Values estimated by a neural network.

When AlCrFe2W2O12 (space group P-31c, No. 163) is calculated with ML-HSE, the electronic permittivity is 5.34.
We ran ML-r²SCAN on the silver aluminum selenide AgAl5Se8 (space group F-43m, No. 216) and found that its electronic permittivity by r2SCAN is 7.25.
When the lanthanum iridium oxide LaIrO4 (space group P-4m2, No. 115) is calculated with ML-HSE, the electronic permittivity is 7.12.
We ran ML-r²SCAN on Cu2Se4O11 (space group P-1, No. 2) and found that its electronic permittivity is 4.40.
We ran ML-r²SCAN on the lithium technetium fluoride Li2TcF6 (space group P321, No. 150) and found that its electronic permittivity is 2.45.
When Cd2Si2HgAs6 (space group P1, No. 1) is calculated with ML-r²SCAN, the electronic permittivity is 13.3.
We ran ML-HSE on Ba2MgNb2Cr2TeO16 (space group Fm-3m, No. 225) and found that its electronic permittivity is 4.94.
When the lithium phosphide Li3P (space group P63/mmc, No. 194) is calculated with ML-r²SCAN, the electronic permittivity is 6.22.
When Cs2LiAlGa2F12 (space group P21/c, No. 14) is calculated with ML-r²SCAN, the electronic permittivity is 2.08.
When NiCu(SeO3)2 (space group C2/c, No. 15) is calculated with ML-HSE, the electronic permittivity is 3.82.
We ran ML-HSE on Na2ZnGeSe4 (space group I-42m, No. 121) and found that its electronic permittivity is 5.65.
When the nickel titanium oxide Ni2TiO4 (space group Cmmm, No. 65) is calculated with ML-HSE, the electronic permittivity is 4.68.
When Cd4Se3S (space group P63mc, No. 186) is calculated with ML-HSE, the electronic permittivity is 5.75.
We ran ML-r2SCANh on the radium niobium oxide RaNb2O6 (space group Pbam, No. 55) and found that its electronic permittivity is 4.66.
We ran ML-r²SCAN on the strontium zinc tin oxide Sr7ZnSn12O32 (space group Cm, No. 8) and found that its electronic permittivity by r2SCAN is 3.43.
We ran ML-r²SCAN on KNbIn2TeO9 (space group I-4m2, No. 119) and found that its electronic permittivity by r2SCAN is 3.97.
When the radium calcium uranium oxide Ra2CaUO6 (space group P21/c, No. 14) is calculated with ML-r²SCAN, the electronic permittivity is 4.01.
When the calcium strontium oxide CaSrO2 (space group P4/mmm, No. 123) is calculated with ML-HSE, the electronic permittivity is 3.36.
We ran ML-r²SCAN on InAlTeO6 (space group P-31c, No. 163) and found that its electronic permittivity by r2SCAN is 3.72.
When Ba11Lu4Te4O13 (space group R-3m, No. 166) is calculated with ML-r²SCAN, the electronic permittivity by r2SCAN is 4.72.
We ran ML-r²SCAN on C14H12CdO7 (space group Ima2, No. 46) and found that its electronic permittivity is 2.95.
When the cadmium gallium antimonide CdGaSb3 (space group Pna21, No. 33) is calculated with ML-HSE06, on the structure from r2SCAN+rVV10, the electronic permittivity in HSE06 is 14.9.
We ran ML-HSE on Cd2YSbO6 (space group R3, No. 146) and found that its electronic permittivity is 3.96.
We ran ML-r²SCAN on Zr(WO4)2 (space group Pnma) and found that its electronic permittivity by r2SCAN is 3.55.